crystal & method & unrelaxed work of adhesion [J/m²] \\
\hline
monolayer HfSe2 on Cu3Au(111) & ML-r²SCAN+rVV10 & 0.8 \\
single-layer GeSe supported on TaC(100) & ML-r²SCAN+rVV10 & 0.9 \\
monolayer PtSe2 on TaSe2 & ML-r²SCAN+rVV10 & 0.3 \\
single-layer Sb$_{2}$Te$_{3}$ supported on NbSe$_{2}$ & ML-r²SCAN+rVV10 & 0.3 \\
single-layer PtS$_{2}$ supported on Au(111) & ML-r²SCAN+rVV10 & 0.7 \\
single-layer GaS supported on Rh(100) & ML-r²SCAN+rVV10 & 1.5 \\
monolayer ZrSe2 on Fe(110) & ML-r²SCAN+rVV10 & 1.6 \\
single-layer PtSe$_{2}$ supported on Re(0001) & ML-r²SCAN+rVV10 & 1.7 \\
single-layer MoSSe (Se side down) supported on Au(110) & ML-r²SCAN+rVV10 & 0.8 \\
monolayer ZrNCl on CoSi2(111) & ML-r²SCAN+rVV10 & 0.3 \\
single-layer SnO supported on Al(100) & ML-r²SCAN+rVV10 & 0.5 \\
monolayer GaS on Ru(10-10) & ML-r²SCAN+rVV10 & 1.4 \\
single-layer MoSe$_{2}$ supported on NbC(100) & ML-r²SCAN+rVV10 & 0.7 \\
single-layer GaTe supported on PdTe$_{2}$ & ML-r²SCAN+rVV10 & 0.3 \\
monolayer GaSe on Sb(0001) & ML-r²SCAN+rVV10 & 0.2 \\
monolayer GaSe on Cu3Au(111) & ML-r²SCAN+rVV10 & 0.6 \\